amorphous Si0.72Ba0.28O1.29N0.28
functional: ML-r2SCAN with HSE06's shift
remark: a learned potential made the glass; this method failed a lab check
predicted Tauc gap: 5.32 eV

amorphous K2O-SiO2-TiO2-BaO (29 mol% K2O, 20.6 mol% TiO2 and 3.9 mol% BaO, balance SiO2)
functional: ML-r2SCAN with HSE06's shift
remark: a learned potential made the glass; this method failed a lab check
predicted Tauc gap: 4.76 eV

amorphous Si66Al20W14 oxide
functional: ML-r2SCAN with HSE06's shift
remark: a learned potential made the glass; this method failed a lab check
predicted Tauc gap: 4.73 eV

amorphous Te38Ge28Se28B6
functional: ML-r2SCAN with HSE06's shift
remark: a learned potential made the glass; this method failed a lab check
predicted Tauc gap: 0.83 eV

amorphous Ta2O5-TiO2-Al2O3 (36.6 mol% Ta2O5 and 16 mol% Al2O3, balance TiO2)
functional: ML-r2SCAN with HSE06's shift
remark: a learned potential made the glass; this method failed a lab check
predicted Tauc gap: 4.36 eV

amorphous As76Se17P7
functional: ML-r2SCAN with HSE06's shift
remark: a learned potential made the glass; this method failed a lab check
predicted Tauc gap: 0.90 eV

amorphous Ga14Se86
functional: ML-r2SCAN with HSE06's shift
remark: a learned potential made the glass; this method failed a lab check
predicted Tauc gap: 1.33 eV

La69Sn16Ge15 glass
functional: ML-r2SCAN with HSE06's shift
remark: a learned potential made the glass; this method failed a lab check
predicted Tauc gap: 2.04 eV

amorphous Sn33O29Ga26Ge12
functional: ML-r2SCAN with HSE06's shift
remark: a learned potential made the glass; this method failed a lab check
predicted Tauc gap: 1.07 eV

amorphous Te34Se30In19S17
functional: ML-r2SCAN with HSE06's shift
remark: a learned potential made the glass; this method failed a lab check
predicted Tauc gap: 0.85 eV

amorphous HfO2-SnO2-In2O3-Ga2O3 (34.7 mol% SnO2, 10.8 mol% In2O3 and 9 mol% Ga2O3, balance HfO2)
functional: ML-r2SCAN with HSE06's shift
remark: a learned potential made the glass; this method failed a lab check
predicted Tauc gap: 3.49 eV

amorphous Te58Ge25P13S4
functional: ML-r2SCAN with HSE06's shift
remark: a learned potential made the glass; this method failed a lab check
predicted Tauc gap: 0.53 eV

amorphous Te46S43Ge11
functional: ML-r2SCAN with HSE06's shift
remark: a learned potential made the glass; this method failed a lab check
predicted Tauc gap: 0.83 eV

amorphous Sb25As36S25Se14
functional: ML-r2SCAN with HSE06's shift
remark: a learned potential made the glass; this method failed a lab check
predicted Tauc gap: 1.14 eV

amorphous MgO/B2O3-doped SiO2 (9.5 mol% MgO and 5.8 mol% B2O3)
functional: ML-r2SCAN with HSE06's shift
remark: a learned potential made the glass; this method failed a lab check
predicted Tauc gap: 7.36 eV

amorphous Ta2O5-doped SrO (16.3 mol% Ta2O5)
functional: ML-r2SCAN with HSE06's shift
remark: a learned potential made the glass; this method failed a lab check
predicted Tauc gap: 4.87 eV

amorphous SiO2-ZrO2-Y2O3 (21.7 mol% ZrO2 and 8.7 mol% Y2O3, balance SiO2)
functional: ML-r2SCAN with HSE06's shift
remark: a learned potential made the glass; this method failed a lab check
predicted Tauc gap: 5.89 eV

amorphous Hf0.95Zr0.05O0.51N0.99
functional: ML-r2SCAN with HSE06's shift
remark: a learned potential made the glass; this method failed a lab check
predicted Tauc gap: 2.94 eV

amorphous Lu2O3-doped HfO2 (17 mol% Lu2O3)
functional: ML-r2SCAN with HSE06's shift
remark: a learned potential made the glass; this method failed a lab check
predicted Tauc gap: 5.48 eV

amorphous Al2O3-doped ZnO (22.7 mol% Al2O3)
functional: ML-r2SCAN with HSE06's shift
remark: a learned potential made the glass; this method failed a lab check
predicted Tauc gap: 3.11 eV

amorphous Te57Bi15S15Si13
functional: ML-r2SCAN with HSE06's shift
remark: a learned potential made the glass; this method failed a lab check
predicted Tauc gap: 0.89 eV

amorphous Sb47Ga16Te37
functional: ML-r2SCAN with HSE06's shift
remark: a learned potential made the glass; this method failed a lab check
predicted Tauc gap: 0.41 eV

amorphous Se46Te34Ge20
functional: ML-r2SCAN with HSE06's shift
remark: a learned potential made the glass; this method failed a lab check
predicted Tauc gap: 1.08 eV

amorphous Sb16Y8Te76
functional: ML-r2SCAN with HSE06's shift
remark: a learned potential made the glass; this method failed a lab check
predicted Tauc gap: 0.65 eV